Estimated by a model fitted to DFT

We ran ML-estimated HSE06 on the Ge_Y-Fe_i pair in cubic Y2O3 (remark: shallow levels aren't counted) and found that its transition level above valence band (+3/+2) is 2.07 eV.